Machine-learning estimates, not calculations

{"compound": "tetragonal Ta3B2(100) with a cubic HfN(100) overlayer", "method": "estimated r2SCAN+rVV10", "W_sep [J/m2]": 4.09}